Estimates for ideal, clean interfaces

[ML-estimated r²SCAN+rVV10] P-3m1 La2O3(0001) on P63/mmc ScAl3C3(0001): separation work = 1.81 J m⁻²
[ML-estimated r²SCAN+rVV10] fcc Au (100) with a cubic TiRu (100) overlayer: separation work = 4.1 J m⁻²
[ML-estimated r²SCAN+rVV10] orthorhombic BiVO₄ (010) with a cubic YB₁₂ (110) overlayer (remark: this method failed a lab check: work of separation): separation work = 2.17 J m⁻²
[ML-estimated r²SCAN+rVV10] F-43m ScPdSb(110) on R-3m RbLaO2(10-14): separation work = 0.9 J m⁻²
[ML-estimated r²SCAN+rVV10] P63/mmc Tm(10-11) on I4/mmm Ca4Bi2O(001) (remark: this method failed a lab check: work of separation): separation work = 1.16 J m⁻²
[ML-estimated r²SCAN+rVV10] monoclinic Ba₃As₁₄ (010) with a cubic Nb₃Al₂C (110) overlayer (remark: this method failed a lab check: work of separation): separation work = 2.16 J m⁻²
[ML-estimated r²SCAN+rVV10] zinc-blende AlSb (110) with a C15 NdMg₂ (100) overlayer (remark: this method failed a lab check: work of separation): separation work = 1.61 J m⁻²
[ML-estimated r²SCAN+rVV10] hexagonal Ta₄AlC₃ (0001) with a monoclinic MoO₂ (010) overlayer: separation work = 3.81 J m⁻²
[ML-estimated r²SCAN+rVV10] scheelite-type HfGeO₄ (001) with a monoclinic TaAs₂ (201̄) overlayer (remark: this method failed a lab check: work of separation): separation work = 0.86 J m⁻²
[ML-estimated r²SCAN+rVV10] delafossite PtCoO₂ (0001) with a fcc Ag (100) overlayer: separation work = 3.74 J m⁻²
[ML-estimated r²SCAN+rVV10] tetragonal CuInSe₂ (101) with a rhombohedral NaYS₂ (0001) overlayer: separation work = 0.36 J m⁻²
[ML-estimated r²SCAN+rVV10] bcc Li (110) with an orthorhombic Mo₂C (010) overlayer: separation work = 2.63 J m⁻²
[ML-estimated r²SCAN+rVV10] vacancy-ordered double perovskite Cs₂ZrCl₆ (110) with a rhombohedral InF₃ (101̄4) overlayer: separation work = 0.57 J m⁻²
[ML-estimated r²SCAN+rVV10] cubic SrHg (111) with a fcc Pd (100) overlayer: separation work = 2.83 J m⁻²
[ML-estimated r²SCAN+rVV10] Rh(001) on Sr-ended SrHfO3(010) (orthorhombic perovskite structure) (remark: this method failed a lab check: a work of adhesion's change between two substrates): ideal work of separation (W_sep) = 1.31 J m⁻²
[ML-estimated r²SCAN+rVV10] P63/mmc Hf3Al3C5(0001) on P63/mmc WB2(0001): separation work = 3.61 J m⁻²
[ML-estimated r²SCAN+rVV10] tetragonal Ba₃In₂O₆ (001) with a TaN (112̄0) [P6̄2m] overlayer (remark: this method failed a lab check: work of separation): separation work = 1.52 J m⁻²
[ML-estimated r²SCAN+rVV10] Fm-3m PaN(111) on Imma BaAg2(011): separation work = 1.7 J m⁻²
[ML-estimated r²SCAN+rVV10] Ce(111) on Si-ended CoSi(111) (FeSi structure) (remark: this method has passed no lab check, and failed one on pairs that react): ideal work of separation (W_sep) = 3.61 J m⁻²
[ML-estimated r²SCAN+rVV10] P63/mmc ScTe(10-10) on Fm-3m SrF2(111) (remark: this method failed a lab check: work of separation): separation work = 0.37 J m⁻²
[ML-estimated r²SCAN+rVV10] tetragonal CuInSe₂ (103) with a WC-type MoP (101̄1) overlayer (remark: this method failed a lab check: work of separation): separation work = 1.69 J m⁻²
[ML-estimated r²SCAN+rVV10] tetragonal Ir₃Si (001) with a cubic LuMg (100) overlayer: separation work = 5.12 J m⁻²
[ML-estimated r²SCAN+rVV10] orthorhombic Co₂Si (100) with a pyrochlore Bi₂Ir₂O₇ (100) overlayer: separation work = 2.87 J m⁻²
[ML-estimated r²SCAN+rVV10] I4/mmm Pt2Si(101) on Pm-3m BaZrO3(110) (remark: this method failed a lab check: work of separation): separation work = 1.28 J m⁻²
[ML-estimated r²SCAN+rVV10] fcc Ag (111) with a C15 ScNi₂ (100) overlayer: separation work = 2.68 J m⁻²
[ML-estimated r²SCAN+rVV10] rhombohedral InF₃ (011̄2) with a cubic LaB₆ (111) overlayer (remark: this method failed a lab check: work of separation): separation work = 0.79 J m⁻²
[ML-estimated r²SCAN+rVV10] rhombohedral RbHoO₂ (101̄1) with a tetragonal NbAs (001) overlayer (remark: this method failed a lab check: work of separation): separation work = 1.37 J m⁻²
[ML-estimated r²SCAN+rVV10] rock-salt LiI (100) with a tetragonal SnO (001) overlayer: separation work = 0.2 J m⁻²
[ML-estimated r²SCAN+rVV10] hexagonal BaNiO₃ (101̄0) with a hexagonal PdTe (0001) overlayer (remark: this method failed a lab check: work of separation): separation work = 0.85 J m⁻²
[ML-estimated r²SCAN+rVV10] B2 VTc (111) with a tetragonal MoO₂ (100) overlayer: separation work = 2.93 J m⁻²
[ML-estimated r²SCAN+rVV10] tetragonal FePt (101) with a pyrochlore Bi₂Ru₂O₇ (111) overlayer: separation work = 1.85 J m⁻²
[ML-estimated r²SCAN+rVV10] cubic InP (110) with a hexagonal WS₂ (0001) overlayer: separation work = 0.25 J m⁻²